Compound, Method, Remark, Density [g/cm³]
"amorphous Al2O3-PbO (43.9 mol% Al2O3, balance PbO)", ML-r²SCAN+rVV10, a learned potential made the glass, 5.63
"amorphous In2O3-P2O5-Al2O3 (14 mol% P2O5 and 14 mol% Al2O3, balance In2O3)", ML-r²SCAN+rVV10, a learned potential made the glass, 5.82